Neural-network predictions for real and hypothetical materials (not simulated directly):

ML-r2SCAN+rVV10 run on AlGaCl2O2 in Iba2, at 300 K finished: kL (no isotope scattering) = 9.9 W/(m K)
ML-HSE06 + spin-orbit coupling run on In0.1875Ga0.8125Sb/In0.9375Al0.0625As on InAs0.3125P0.6875(110) (remark: this method failed a lab check) finished: VBO (first layer − the second layer) = 0.83 eV
ML-r2SCAN+rVV10 run on Sr3Ga2P4 in C2/c, (101) surface, from the bulk band edges finished: ionization potential (IP) = 3.69 eV
ML-r2SCAN+rVV10 run on Al4 Li2 Te7 in C2, 300 K finished: kL (no isotope scattering) = 4.0 W/(m K)
ML-r2SCAN+rVV10 run on Ag3 O5 Rb11 in C2/m finished: bulk elastic modulus = 19.3 GPa
ML-r2SCAN+rVV10 with HSE06 band edges run on Zn (0001)/YAlO3 (100) interface finished: Schottky barrier to the conduction band = 3.03 eV
ML-r2SCAN run on Ba1 Ca2 Mg1 Pd1 in P4/mmm finished: ωp = 3.17 eV
ML-r2SCAN run on Mg5Ge4Si2 in P-3m1 finished: intrinsic resistivity at 300 K = 59 uOhm cm